| crystal | space group | case | functional | remark | ΔM_net [μB] |
|---|---|---|---|---|---|
| MgCuGa4 | Cmcm, orthorhombic | neutral Cu vacancy (VCu), Cu-rich | ML-r2SCAN | - | 0.00 |
| Tl3InSe3 | P213, cubic | neutral Se vacancy (VSe), Se-rich | ML-r2SCAN+rVV10 | - | 0.00 |
| Cu4MoO5 | Cm, monoclinic | neutral O vacancy (VO), O-rich | ML-r2SCAN | - | 0.01 |
| Zr20V8B3C9 | R-3m, rhombohedral | neutral C vacancy (Vac_C), C-rich | ML-r2SCAN | - | 0.02 |
| NaRhO2 | R-3m, rhombohedral | neutral Rh vacancy (VRh), Rh-rich | ML-r2SCAN | - | 2.54 |
| Y6C3Bi2 | C2/m | neutral Y vacancy, Y-rich | ML-r2SCAN | - | -0.09 |
| Na3TeF3 | R-3, rhombohedral | neutral F vacancy (VF), F-rich | ML-r2SCAN | - | 0.99 |
| FeSbO4 | I41/amd, tetragonal | neutral O vacancy (VO), O-rich | ML-r2SCAN | - | 0.00 |
| SiTe2 | I-42d, tetragonal | neutral Te vacancy (VTe), Te-rich | ML-r2SCAN+rVV10 | - | 0.00 |
| TiRuSi | Pnma | neutral Ti vacancy, Ti-rich | ML-r2SCAN | - | 0.00 |
| TiCoP | Pnma, orthorhombic | neutral Co vacancy (VCo), Co-rich | ML-r2SCAN | - | -0.01 |
| ZrMn6Al6 | P6/mmm, hexagonal | neutral Al vacancy (VAl), Al-rich | ML-r2SCAN | - | 0.59 |
| Sr3HfF10 | Cmcm, orthorhombic | neutral Hf vacancy (VHf), Hf-rich | ML-r2SCAN | - | 0.82 |
| Ca7SrTi8O24 | I4mm, tetragonal | neutral O vacancy (VO), O-rich | ML-r2SCAN | - | 0.00 |
| Cs2AgVS4 | Fddd | neutral S vacancy, S-rich | ML-r2SCAN+rVV10 | - | 0.00 |
| KBaPrWO6 | R3m, rhombohedral | neutral W vacancy (VW), W-rich | ML-r2SCAN | 4f moments left out | 0.08 |